Surrogate-model predictions for known or invented materials (not simulated directly):

At the ML-DFT-r2SCAN level, Hg3In4Ba3O12 (R3m) shows a maximum squared thickness-shear coupling factor of 0.6 %.
According to ML-DFT-r2SCAN, AlNdSr2O5 (P21) has a maximum squared thickness-shear coupling factor of 5.9 %.
According to ML-r²SCAN+rVV10 and r²SCAN, YTeBr (P63mc) has a maximum squared thickness-shear coupling factor of 0.4 %.
According to ML-DFT-r2SCAN, ordered Ba0.5Sr1.5Sn (Pmc21) has a maximum squared thickness-shear coupling factor of 0.7 %.